Properties predicted by machine learning for real and hypothetical materials (not first-principles results):

With ML-r²SCAN+rVV10, we obtain for δ-ZnCl$_2$(110)/SnSe(010) [Cmcm] an interface dipole of 1.18 eV.
With ML-r²SCAN+rVV10, we obtain for Fm-3m SrO(100) on I-42m Cu2CdSiTe4(001) an interface dipole of -1.71 eV.